* amorphous Zn43Ag13Se44: ML-r2SCAN+rVV10 (remark: a learned potential made the glass) average coordination number 4.5
* trigonal RbFe2CuRe2O8 (No. 162): ML-r2SCAN+U lattice vibrational free energy at 200 K 42.7 meV/atom